Surrogate-model predictions

Compound  Case  Method  Pair binding energy (neutral pair from neutral constituents, energy released on pairing) [eV]
corundum (alumina)  pair made of the hydrogen interstitial and the chromium interstitial  estimated HSE06 hybrid DFT  2.28